Surrogate-model predictions for real and hypothetical materials (not simulated directly):

| crystal | space group | method | static dielectric constant |
|---|---|---|---|
| K3Sr2BiO6 | C2/m | ML-r²SCAN+U and HSE06 | 10.4 |
| monoclinic Hf1 O12 Si4 Sn1 | C2/c | ML-r²SCAN | 6.9 |